magnesium indium selenide (MgIn2Se4) in #2; ML-r²SCAN and r²SCAN+rVV10; static dielectric constant: 11
Cs4K4Mg3Ni3F20 in P21, (001) surface; ML-r²SCAN+U; ionization potential: 5.2 eV
VNbZn in #12; ML-DFT-r2SCAN; plasma frequency: 3.6 eV
Li2Ca2PaO6 in #11; ML-r²SCAN+U; hole mass: 4 m_e
monolayer h-BN on In(101); ML-r²SCAN+rVV10; unrelaxed work of separation: 0.3 J/m²
Rh2Si/diamond(001) stack; ML-DFT-r2SCAN; interface energy: 4.3 J/m²
MgGaS2Cl in #150; ML-DFT-HSE06; estimated band gap: 3.2 eV
Y6MgSi2S14 in P1, at 300 K; ML-DFT-r2SCAN; isotopically pure lattice thermal conductivity: 1.6 W/(m K)
CaBi2O(PO4)2 in #2; ML-DFT-r2SCAN; shear modulus: 35 GPa
RaMgPH in #15, P_i defect; ML-DD-RSH-CAM (remark: further charges may be stable); transition level above valence band (+1/0): 1.2 eV
amorphous Si46Al33Ta21 oxynitride with 18% N; an ML model of a learned potential; density: 3.8 g/cm³
Ba3TiO5 in I4/mcm; ML-DFT-r2SCAN; hole mass: 1.3 m_e
Pd2B/Si(001) stack, with segregated Ga; ML-r²SCAN with HSE06 band edges (remark: this method failed a lab check); electron barrier: 0.6 eV
MnGe2Se4 in Ama2; ML-DFT-r2SCAN; electronic permittivity by r2SCAN: 9
interface of InGaAs (62.5% In) with InAsSb (25% Sb), coherently strained to (001)-oriented GaSb; ML-HSE06 with spin–orbit coupling (remark: this method failed a lab check); hole barrier from the first layer into the second: -0.1 eV
Zr2In10PdPt in Cmme, In migration by the interstitial mechanism, path: the easiest; ML-r²SCAN on a learned potential's paths; migration barrier: 0.4 eV
amorphous LaSiZrOxNy (La:Si:Zr = 47:36:17, O:N = 56:44); ML-r²SCAN with HSE06's shift (remark: a learned potential made the glass; this method failed a lab check); estimated Tauc gap: 3.6 eV
antifluorite Na2O(110)/tetragonal AlGaAs2(100) [zincblende (110)] junction; ML-r²SCAN+rVV10 (remark: this method failed a lab check); work of separation: 1.9 J/m²
N20H18 in #5; ML-r²SCAN+rVV10; formation energy: 0.0 eV per atom
Y3Ir3In in Cmcm, (021) surface; ML-DFT-r2SCAN; surface energy: 1.4 J/m²
NaAsTe2 in #109; ML-DFT-r2SCAN; static dielectric constant: 53
Mg3CaO4 in #221; ML-DFT-r2SCAN (remark: without LO-TO splitting); highest zone-center phonon frequency: 530 cm⁻¹
amorphous Al73Ba22B5 oxynitride with 39% N; ML-DFT-r2SCAN (remark: a learned potential made the glass); static dielectric constant: 11
amorphous Si70Li15B15 oxide; ML-r²SCAN+rVV10 (remark: a learned potential made the glass); formation energy: -2.9 eV/atom